Estimated by a model fitted to DFT

formula  functional  work of separation per unit area [J/m²]
F-43m ZnSe(111)A on R-3m KTbS2(0001)  ML-estimated r²SCAN+rVV10  0.33